compound  theory  remark  electron injection barrier [eV]
P63/mmc Hf(0001) on P63/mmc TlInS2(0001)  ML-r2SCAN+rVV10 with HSE06 band edges  this method failed a lab check  0.0
P6/mmm ThIr5(0001) on R-3m Bi2Te3(0001)  ML-r2SCAN+rVV10 with HSE06 band edges  this method failed a lab check  -0.5
Al(110)/NaBr(100) stack  ML-r2SCAN+rVV10 with HSE06 band edges  this method failed a lab check  1.9
Y$_{2}$C(0001)/ZnO(0001)B stack, coincidence cell 2  ML-r2SCAN+rVV10 with HSE06 band edges  this method failed a lab check  -0.2
NdTe(100)/Sb$_{2}$S$_{3}$(100) stack  ML-r2SCAN+rVV10 with HSE06 band edges  this method failed a lab check; 4f levels left out  0.2
Pm-3m TmMg(110) on Pnma SnSe(100)  ML-r2SCAN+rVV10 with HSE06 band edges  this method failed a lab check; 4f levels left out  0.1
SiTe$_{2}$(01$\bar{1}$1)/AlInAs$_{2}$(100) [zincblende (110)] stack  ML-r2SCAN+rVV10 with HSE06 band edges  this method failed a lab check  0.7
ScAs(100)/ZnWO$_{4}$(010) stack  ML-r2SCAN+rVV10 with HSE06 band edges  this method failed a lab check  0.3